Surrogate-model predictions for real and hypothetical materials (not calculations):

[ML-r2SCAN+rVV10 with HSE06 band edges] LiCl(100) [Fm-3m]/BiVO4(010) [C2/c]: valence band discontinuity ΔEv (positive if higher in LiCl) = -0.21 eV
[ML-r2SCAN+rVV10 with HSE06 band edges] BaF2(111) [Fm-3m]/Ca4Sb2O(001) [I4/mmm]: valence band discontinuity ΔEv (positive if higher in BaF2) = -6.31 eV
[ML-r2SCAN+rVV10 with HSE06 band edges] BaAgSb(10-10) [P63/mmc]/MnSe(100) [Fm-3m]: valence band discontinuity ΔEv (positive if higher in BaAgSb) = 1.26 eV
[ML-r2SCAN+rVV10 with HSE06 band edges] Pnma GeS(100) on F-43m AlP(110): valence band discontinuity ΔEv (positive if higher in GeS) = 0.58 eV
[ML-r2SCAN+rVV10 with HSE06 band edges] MgTe2O5(110) [Pbcn]/SnO2(101) [P42/mnm], lattice match 3: valence band discontinuity ΔEv (positive if higher in MgTe2O5) = 1.98 eV
[ML-r2SCAN+rVV10 with HSE06 band edges] Ca3BiN(110) [Pm-3m]/BaTiO3(110) [P4mm]: valence band discontinuity ΔEv (positive if higher in Ca3BiN) = 3.63 eV
[ML-r2SCAN+rVV10 with HSE06 band edges] Li2Se(110) [Fm-3m]/LaAlO3(11-20) [R-3c]: valence band discontinuity ΔEv (positive if higher in Li2Se) = 2.07 eV
[ML-r2SCAN+rVV10 with HSE06 band edges] Pbam Bi2Al4O9(010) on P63/mmc MoSe2(0001): valence band discontinuity ΔEv (positive if higher in Bi2Al4O9) = -1.19 eV
[ML-r2SCAN+rVV10 with HSE06 band edges] InSe(0001) [P63/mmc]/ZnGeN2(010) [Pna21]: valence band discontinuity ΔEv (positive if higher in InSe) = 0.91 eV
[ML-r2SCAN+rVV10 with HSE06 band edges] ZnS(110) [F-43m]/Ge(110) [Fd-3m]: valence band discontinuity ΔEv (positive if higher in ZnS) = -2.18 eV
[ML-r2SCAN+rVV10 with HSE06 band edges] Fm-3m KF(100) on Cm ScAl3N4(010) [wurtzite (11-20)]: valence band discontinuity ΔEv (positive if higher in KF) = -4.52 eV
[ML-r2SCAN+rVV10 with HSE06 band edges] BaMg2As2(0001) [P-3m1]/La4O4Se3(110) [Amm2]: valence band discontinuity ΔEv (positive if higher in BaMg2As2) = 1.01 eV